Compound  Space group  Theory  Result
SrCo2Ga9  P6/mmm  ML-r2SCAN  K0 88 GPa
interface between HfZn₂ and GaAs(110)  -  ML-r2SCAN  interfacial energy γ 0.5 J/m^2